# Predictions of a model fitted to DFT for real and hypothetical materials

At the ML-r2SCAN+rVV10 with HSE06 band edges level, the LaOF(100)/AlAs(110) heterointerface shows a band offset VBM(LaOF) − VBM(AlAs) of -3.15 eV. At the ML-r2SCAN+rVV10 with HSE06 band edges level, the RbCl(110)/CeO$_2$(110) heterointerface shows a band offset VBM(RbCl) − VBM(CeO$_2$) of -0.70 eV.